| crystal | symmetry | system | method | ionization energy [eV] |
|---|---|---|---|---|
| rubidium iron selenide RbFeSe2 | C2/c, no. 15 | (130) facet | ML-r2SCAN+rVV10 | 4.50 |
| LiLa12Sn2VO24 | R3, no. 146 | (11-20) facet | ML-r2SCAN+rVV10 | 2.70 |
| Mg2ZnSe2S | Cmc2_1, no. 36 | (110) facet | ML-r2SCAN+rVV10 | 6.57 |
| rubidium iron oxide Rb4Fe2O5 | C2/c, no. 15 | (11-1) facet | ML-r2SCAN meta-GGA | 2.58 |
| lanthanum hafnium nitride LaHf6N9 | R-3, no. 148 | (0001) facet | ML-GGA-PBEsol | 2.47 |
| BaGeTeO6 | P-31c, no. 163 | (11-24) facet | ML-GGA-PBEsol | 6.40 |
| SDU | Imma, no. 74 | (010) facet | ML-r2SCAN meta-GGA | 5.56 |
| TiGe2O6 | P-1 | (001) surface | ML-r2SCAN meta-GGA | 8.54 |
| LiZn2BS4 | I-42m | (211) surface | ML-r2SCAN+rVV10 | 6.02 |
| C4H8O8V | Aea2, no. 41 | (100) facet | ML-r2SCAN+U+rVV10 | 5.73 |
| K2Cu2SeS | Amm2 | (001) surface | ML-r2SCAN+rVV10 | 3.44 |
| FrAlO2 | R-3m | (10-14) surface | ML-r2SCAN+rVV10 | 3.35 |
| dibarium stannate | Pbam, no. 55 | (111) facet | ML-r2SCAN meta-GGA | 3.96 |
| NaSn2O3(OH)3 | Pmn2_1, no. 31 | (110) facet | ML-r2SCAN+rVV10 | 6.33 |
| Bi3SbTe6 | P2_1/m, no. 11 | (001) facet | ML-r2SCAN meta-GGA | 5.25 |
| Ba2Ge3O8 | P2_1/c, no. 14 | (010) facet | ML-r2SCAN meta-GGA | 5.46 |